These calculated values have been blurred a little, so none is exact.

At the approximate HSE06 level, the association energy (> 0 is attractive) for n-type limit, EF = Ec for Fe on Ga's site next to Zn on Ga's site in β-Ga2O3 (C2/m) is -0.2 eV.
For reference, the approximate r²SCAN ΔE (substituting for In in bulk InP, relative to the main interface site) for Zn in place of Al or In at the interface of In0.5Al0.5As on InP(001) (1.43×10¹⁴ per cm²) is about 0.01 eV.
The approximate HSE06 data give the association energy (> 0 is attractive) for Si_{Hf} (q = +2) + Y_{Hf} (q = -1) → (Si_{Hf}–Y_{Hf}) (q = +1) for an Y–Si defect pair (YHf–SiHf) in hafnon (HfSiO4) (remark: the host may rearrange around Si_Hf–Y_Hf(+1); the host may rearrange around Si_Hf(+2)) as 0.70 eV.
For cadmium substituted for gallium or indium at the interface between In0.5Ga0.5As and the InP(001) substrate (1.43×10¹⁴ per cm²), we find the approximate HSE06 ΔE_seg (InP bulk → interface) to be about -0.23 eV.
